Estimates, from a fitted model

compound | ML-estimated volume per atom [Å³ per atom]
LaH₂ClO₂ is 13.40
MnSnSO₆ (P321) is 12.60
LaPPd is 20.8
Ti₆Cr₂O is 14.40
FeC4N2Cl2F10 is 14.99
Br8H8O5Si6Ta2 is 20.8
SnPF₇ is 14.27
Tb₃ScSb₂ is 26.7
SeYb₂ is 27.8
Mg₀.₂Ti₀.₈N is 9.60
Pd₇Si₂ is 14.21
Rb₂MnFeC₆O₆ is 15.64
FeNiO2 is 9.97
Ti₆Al₆Ge₂O₂₅ is 10.71
CsTeCrO6 (P21/c) is 16.99
LiFeSe2O6 is 13.04